LaOsRuSi2 [I-4m2] by ML-r2SCAN → heat of formation -0.83 eV atom⁻¹
a-B0.7Sm0.3O1.29N0.14/GaAs by ML-r²SCAN with hybrid band edges (remark: a learned potential made the glass; this method failed a lab check; 4f levels left out) → electron injection barrier 2.96 eV
monoclinic BaW2O2(P2O7)2 [P21/c, No. 14] by ML-r²SCAN+U → heat of formation -2.54 eV atom⁻¹
Ti2AlC (0001)/cubic ZnS (110) contact by ML-r²SCAN+rVV10 with HSE06 band edges (remark: this method failed a lab check) → n-type Schottky barrier height 0.74 eV
monoclinic CuAsSe2 [P21/m, No. 11] by an ML model of an optimally tuned hybrid with spin-orbit coupling → estimated bandgap energy 0.67 eV
cubic ScCoRuAl(210) [F-43m, No. 216] by ML-r2SCAN → work function Φ 3.77 eV
Ag (111)/AlP (110) contact by ML-r²SCAN+rVV10 with HSE06 band edges (remark: this method failed a lab check) → n-type Schottky barrier height 0.83 eV
interface of KNbO3 with BaZrxTi1−xO3 (x = 0.75) grown on BaZr0.75Ti0.25O3(001) by an ML model of a dielectric-dependent hybrid+SOC (remark: this method failed a lab check) → conduction-band offset (second layer minus the first layer) 1.16 eV
1L-WS2 contacted by Hf (0001) by ML-r²SCAN+rVV10 → unrelaxed W_sep 2.57 J/m²
NaSc4N3 [R-3m] by ML-r2SCAN → G 41.7 GPa
LiSrSb [Pnma], (210) surface, from the bulk band edges by ML-HSE06 → E_vac − E_VBM 3.95 eV
orthorhombic CuBS2 [Pca21, No. 29], Ru(i) defect by an ML model of the study of a defect (r²SCAN+rVV10, against HSE06's band edges) (remark: further charges may be stable) → mid-gap defect formation energy in the most favourable chemical-potential limit 4.57 eV
AuSb2 on a Ga2AsSb (110) substrate by ML-r2SCAN → specific interfacial energy 0.55 J/m²
interface of AlxGa1−xSb (x = 0.3125) with AlAs1−xSbx (x = 0.75) grown on GaSb(001) by ML-HSE06+SOC (remark: this method failed a lab check) → valence-band offset (first layer minus the second layer) 0.41 eV
1L-HfS2 contacted by Ti (10-11) by ML-r²SCAN+rVV10 with HSE06 band edges (remark: this method failed a lab check) → n-type Schottky barrier height 0.54 eV
hexagonal CaZnGe [P63/mmc, No. 194], V(Ca) migration, path: the easiest by ML-r²SCAN on a learned potential's paths → activation barrier for hopping 1.41 eV